Estimates, from a fitted model

# ML-estimated band gap [electronvolts]; ML-estimated modulus of compression [gigapascals]; ML-estimated volume per atom V₀ [Å³]; ML-estimated total thermal conductivity [W/mK]; ML-estimated formation enthalpy [eV/at.]
K3V3Te11 0.49, 18.9, 32.3, 1.4, -0.54
Fe0.17Zr0.96Sn0.04Se2 0.55, 54, 23.8, 1.6, -1.40
La2CIN3 3.04, 60, 20.7, 3.0, -1.38
Mn0.8Ni0.2O 3.29, 153, 10.61, 6.3, -1.86
Be3Si2 0.97, 105, 11.77, 30, -0.05
BaMgSeO 3.61, 56, 22.2, 2.5, -2.45
SbSF 2.44, 25.7, 20.9, 1.7, -1.20
Ca2V2Te2O11 (P21/m) 3.18, 53, 14.26, 2.0, -2.29
Na0.2K1.8S 2.69, 22.2, 31.3, 1.8, -1.32
MgTl2SnTe4 0.73, 20.2, 32.0, 0.45, -0.47
BaNbO2P0.1N0.9 1.75, 137, 14.59, 2.7, -2.55
Ag2FeSnSe4 1.02, 48.0, 25.8, 0.72, -0.31
Ba3SiSe (Pnma) 0.71, 30.0, 37.7, 0.58, -1.13
Al2Eu3Sb4 0.53, 41.1, 30.7, 1.7, -0.93
MgSe0.67S0.33 4.55, 66, 19.73, 3.3, -1.60
BiSbHgO4Cl 2.64, 60, 16.77, 1.1, -1.24
Ag2Cr3MnS8 0.86, 86, 18.44, 1.5, -0.72
TbKSe2 3.02, 39.2, 29.0, 2.7, -2.00
CrGe0.4As0.6Te3 0.35, 36.8, 26.4, 1.1, -0.25
Ga0.9Al0.1P 2.28, 86, 20.3, 28, -0.54
Cu1.46Ag0.54ZnPbS4 (I-4) 1.17, 65, 21.2, 1.6, -0.46
SHBiO 1.76, 45.9, 16.08, 1.2, -0.75
InBi2S4I 1.47, 34.7, 26.0, 0.61, -0.48
Zn2NCl0.75Br0.25 (Pna21) 3.15, 73, 17.23, 3.4, -0.74